Estimated by a model fitted to DFT

Q: What does estimated HSE06 give for the Zr–Se complex (Zr_{Ga}–Se_{O}) in monoclinic Ga2O3?
A: The pairing energy (isolated defects minus complex) for Se_{O}^•••• + Zr_{Ga}^• -> (Se_{O}–Zr_{Ga})^••••• is -1.36 eV.

Q: What does ML-estimated HSE06 give for the Li–Sn complex (Li_{i}–Sn_{Zn}) in wurtzite ZnO (P6_3mc, #186)?
A: The pairing energy (isolated defects minus complex) for Sn_{Zn}^• + Li_{i}^• + e⁻ -> (Sn_{Zn}–Li_{i})^• is 0.06 eV.

Q: What does ML-predicted HSE06 give for the Na–B complex (Na_{Si}–B_{C}) in 4H-SiC (P6_3mc, #186)?
A: The pairing energy (isolated defects minus complex) for B_{C}′ + Na_{Si}′′ -> (B_{C}–Na_{Si})′′′ is -0.33 eV.

Q: What does estimated HSE06 give for the F–B complex (F_{i}–B_{C}) in diamond (C)?
A: The pairing energy (isolated defects minus complex) for B_{C}′ + F_{i}′ + h⁺ -> (B_{C}–F_{i})′ is 0.28 eV.

Q: What does ML-predicted HSE06 give for the Ni–N complex (Ni_{i}–N_{Ge}) in diamond-cubic Ge (Fd-3m, #227)?
A: The pairing energy (isolated defects minus complex) for N_{Ge}^• + Ni_{i}^× -> (N_{Ge}–Ni_{i})^• is 0.4 eV.

Task: estimate the ML-estimated HSE06 result for the Hf–Cu complex (Hf_{Ga}–Cu_{Ga}) in zinc-blende GaAs.
Answer: pairing energy (isolated defects minus complex) for Cu_{Ga}′′ + Hf_{Ga}^• -> (Cu_{Ga}–Hf_{Ga})′ 0.64 eV

Q: What does ML-estimated HSE06 give for the Zn–La complex (Zn_{Ga}–La_{Ga}) in zinc-blende GaSb (F-43m, #216)?
A: The pairing energy (isolated defects minus complex) for neutral defects is 0.11 eV.

Task: estimate the ML-HSE06 result for the Ni–Zr complex (Ni_{i}–Zr_{Be}) in wurtzite BeO (P6_3mc, #186).
Answer: pairing energy (isolated defects minus complex) for Fermi level in the middle of the gap 0.57 eV

Q: What does ML-predicted HSE06 give for the La–Be complex (La_{Sn}–Be_{Sn}) in rutile SnO2?
A: The pairing energy (isolated defects minus complex) for Be_{Sn}^× + La_{Sn}^× -> (Be_{Sn}–La_{Sn})^× is 1.94 eV.

Task: estimate the estimated HSE06 result for the As–Al complex (As_{Zr}–Al_{Hf}) in monoclinic HfZrO4 (Pc, #7) (ordered alloy).
Answer: pairing energy (isolated defects minus complex) for Al_{Hf}^× + As_{Zr}^• -> (Al_{Hf}–As_{Zr})^• 0.39 eV

Task: estimate the surrogate HSE06 result for the Cu–La complex (Cu_{i}–La_{B}) in h-BN (P6_3/mmc, #194).
Answer: pairing energy (isolated defects minus complex) for La_{B}^× + Cu_{i}^• -> (La_{B}–Cu_{i})^• 1.15 eV

Task: estimate the ML-HSE06 result for the H–Li complex (H_{i}–Li_{Zn}) in zinc-blende ZnTe.
Answer: pairing energy (isolated defects minus complex) for Fermi level in the middle of the gap 0.71 eV

Task: estimate the surrogate HSE06 result for the Cl–La complex (Cl_{i}–La_{Ti}) in anatase (TiO2).
Answer: pairing energy (isolated defects minus complex) for neutral defects 2.13 eV

Q: What does ML-estimated HSE06 give for the Cr–As complex (Cr_{i}–As_{Ga}) in zinc-blende GaP?
A: The pairing energy (isolated defects minus complex) for As_{Ga}^• + Cr_{i}^• -> (As_{Ga}–Cr_{i})^•• is 0.2 eV.

Task: estimate the estimated HSE06 result for the Zr–Te complex (Zr_{Mg}–Te_{O}) in cubic MgO (Fm-3m, #225).
Answer: pairing energy (isolated defects minus complex) for Te_{O}^× + Zr_{Mg}^× -> (Te_{O}–Zr_{Mg})^× 0.61 eV

Task: estimate the ML-HSE06 result for the vacancy–As complex (V_{O}–As_{O}) in α-Al2O3.
Answer: pairing energy (isolated defects minus complex) for Fermi level in the middle of the gap 1.98 eV

Q: What does surrogate HSE06 give for the W–Na complex (W_{Ca}–Na_{Ca}) in alpha-CaF2?
A: The pairing energy (isolated defects minus complex) for Fermi level at the conduction band minimum is -0.78 eV.

Q: What does ML-predicted HSE06 give for the In–As complex (In_{Sn}–As_{Sn}) in romarchite (SnO)?
A: The pairing energy (isolated defects minus complex) for neutral defects is 0.83 eV.

Q: What does ML-HSE06 give for the Li–vacancy complex (Li_{i}–V_{W}) in 2H-WS2?
A: The pairing energy (isolated defects minus complex) for neutral defects is 2.11 eV.

Task: estimate the surrogate HSE06 result for the Te–Ca complex (Te_{O}–Ca_{Hf}) in ferroelectric orthorhombic HfO2.
Answer: pairing energy (isolated defects minus complex) for Fermi level in the middle of the gap 0.42 eV

Task: estimate the ML-predicted HSE06 result for the C–Ti complex (C_{i}–Ti_{Ga}) in hexagonal GaN.
Answer: pairing energy (isolated defects minus complex) for Ti_{Ga}^× + C_{i}^× -> (Ti_{Ga}–C_{i})^× 1.34 eV

Q: What does surrogate HSE06 give for the P–C complex (P_{In}–C_{In}) in zinc-blende InP?
A: The pairing energy (isolated defects minus complex) for C_{In}^• + P_{In}^• -> (C_{In}–P_{In})^•• is 0.45 eV.

Q: What does ML-HSE06 give for the C–Na complex (C_{i}–Na_{Zn}) in sphalerite ZnSe?
A: The pairing energy (isolated defects minus complex) for Na_{Zn}′ + C_{i}^× -> (Na_{Zn}–C_{i})′ is 0.42 eV.

Task: estimate the estimated HSE06 result for La on Ge's site next to interstitial Cr in rutile GeO2 (P42/mnm).
Answer: pairing energy (isolated defects minus complex) for La_{Ge}′ + Cr_{i}^× -> (La_{Ge}–Cr_{i})′ 0.45 eV

Q: What does ML-predicted HSE06 give for the C–Al complex (C_{O}–Al_{Ti}) in tetragonal SrTiO3 (I4/mcm, #140)?
A: The pairing energy (isolated defects minus complex) for Fermi level at the conduction band minimum is -0.28 eV.

Task: estimate the ML-predicted HSE06 result for the Se–C complex (Se_{O}–C_{O}) in alpha-quartz SiO2 (P3_221, #154).
Answer: pairing energy (isolated defects minus complex) for C_{O}^× + Se_{O}^× -> (C_{O}–Se_{O})^× 1.01 eV

Q: What does ML-HSE06 give for the Mn–F complex (Mn_{i}–F_{i}) in baddeleyite (ZrO2)?
A: The pairing energy (isolated defects minus complex) for F_{i}′ + Mn_{i}^••• -> (F_{i}–Mn_{i})^•• is 1.02 eV.

Q: What does ML-estimated HSE06 give for the Zr–Ti complex (Zr_{Si}–Ti_{Si}) in beta-Si3N4 (P6_3/m, #176)?
A: The pairing energy (isolated defects minus complex) for Ti_{Si}′ + Zr_{Si}′′ -> (Ti_{Si}–Zr_{Si})′′′ is -0.39 eV.

Q: What does estimated HSE06 give for the F–Ca complex (F_{As}–Ca_{Ga}) in CuAu-I ordered InGaAs2 (ordered alloy)?
A: The pairing energy (isolated defects minus complex) for Fermi level in the middle of the gap is 1.66 eV.

Task: estimate the ML-predicted HSE06 result for Li on Mo's site next to Si on Mo's site in 2H-MoS2 (P63/mmc).
Answer: pairing energy (isolated defects minus complex) for neutral defects 1.04 eV

Task: estimate the ML-HSE06 result for the H–Na complex (H_{i}–Na_{Si}) in hafnon (HfSiO4).
Answer: pairing energy (isolated defects minus complex) for Fermi level at the valence band maximum 0.48 eV

Task: estimate the ML-HSE06 result for the vacancy–Ga complex (V_{O}–Ga_{La}) in A-La2O3.
Answer: pairing energy (isolated defects minus complex) for neutral defects 0.74 eV